Estimates for ideal, clean interfaces

{"formula": "Ga (111) [Cmce] on top of GeTe (11-20) [R3m]", "xc": "ML-estimated r²SCAN+rVV10", "remark": "this method failed a lab check: work of separation", "work of separation [J/m²]": 0.99}